Approximate values from a learned model for known or invented materials

## Na<sub>5</sub>WSbSe<sub>8</sub> (Fdd2, orthorhombic)
ML-r2SCAN+rVV10 results
electron effective mass along c: 1.81 m0

## NiHf<sub>2</sub>Mo<sub>7</sub>O<sub>18</sub> (Cm, monoclinic)
ML-DFT-r2SCAN results
magnetisation μ<sub>0M</sub>: 0.010 T

## Ta<sub>4</sub>Si<sub>2</sub>NiPt (P-1, triclinic)
ML-DFT-r2SCAN results
imaginary dielectric function ε<sub>2</sub> (interband only) at 3 eV: 16.4

## K<sub>3</sub>TiOF<sub>5</sub> (Cm, monoclinic)
ML-r2SCAN + spin-orbit coupling results
spin-orbit-induced spin splitting in the valence band: 0.03 meV